ML-r2SCAN+rVV10 gives the ZnAl₂O₄(001)/Li(110) interface (remark: this method failed a lab check) a reversible work per unit area to separate the interface into two free surfaces of 1.35 J m-2.
ML-r2SCAN+rVV10 predicts that the NiSi₂(111)/Sr(111) interface (remark: this method failed a lab check) has a reversible work per unit area to separate the interface into two free surfaces of 2.13 J m-2.
ML-r2SCAN+rVV10 gives W(110) on BAs(110) (zinc blende structure) (remark: this method failed a lab check) a reversible work per unit area to separate the interface into two free surfaces of 3.28 J m-2.
ML-r2SCAN+rVV10 predicts that the MoSi₂(110)/Ru(0001) interface (remark: this method failed a lab check) has a reversible work per unit area to separate the interface into two free surfaces of 5.06 J m-2.
ML-r2SCAN+rVV10 gives the BaF₂(110)/Pb(001) interface (remark: this method failed a lab check) a reversible work per unit area to separate the interface into two free surfaces of 0.23 J m-2.
ML-r2SCAN+rVV10 gives Re(0001) on W2B(101) (CuAl2 structure) (remark: this method failed a lab check) a reversible work per unit area to separate the interface into two free surfaces of 5.54 J m-2.
ML-r2SCAN+rVV10 gives the Mo₂B(101)/Hf(0001) interface (remark: this method failed a lab check) a reversible work per unit area to separate the interface into two free surfaces of 4.87 J m-2.
ML-r2SCAN+rVV10 gives Nb(110) on Mo2C(101) (ζ-Fe2N structure) (remark: this method failed a lab check) a reversible work per unit area to separate the interface into two free surfaces of 4.69 J m-2.